## Th2Ir5P3 [#20]
ML-r2SCAN meta-GGA results
DOS at the Fermi level (SOC included): 0.400 per eV per atom

## CaZnTe5Se2O15 [#1]
ML-r2SCAN meta-GGA results
maximum piezoelectric coupling k² for the thickness mode: 18.52 %

## ZrMnGa [#74]
ML-r2SCAN meta-GGA results
average speed of sound: 3.68 km s⁻¹

## Rb4Ag2BiP [#38]
ML-HSE06 hybrid DFT results
predicted smallest direct gap: 1.76 eV

## Y6PtSe2 [#189]
ML-r2SCAN meta-GGA results
interband ε_2 at 0.5 eV: 50

## ScNpO4 [#12]
ML-HSE06 hybrid DFT results
predicted fundamental gap including spin–orbit effects: 2.65 eV

## Mg3Ta3Au4 [#139]
ML-r2SCAN meta-GGA results
Fermi-level density of states: 0.442 per eV per atom

## TaRhTe4 [#31]
ML-r2SCAN+rVV10 results
Fermi-level density of states: 0.152 per eV per atom

## Zr4GaC5 [#139]
ML-r2SCAN meta-GGA results
average speed of sound: 5.27 km s⁻¹

## brannerite PuTi2O6
ML-r2SCAN shifted to the HSE06 gap results
long-wavelength index of refraction: 2.21

## Be4Ga6B2Ru13 [#6]
ML-r2SCAN meta-GGA results
energy of formation including the spin-orbit interaction: -0.27 eV/atom

## Sr2GaGeN [P21/m], C on N's site, in the growth that favours it most
ML-r2SCAN with HSE06 band edges results
remark: further charges may be stable
E_f(q = 0, E_F = E_VBM): 2.43 eV